Machine-learning estimates, not calculations

## monoclinic HfO2, B on Hf's site next to interstitial Be
estimated HSE06 results
remark: shallow levels aren't counted
position of the +2/+1 level above the VBM: 0.32 eV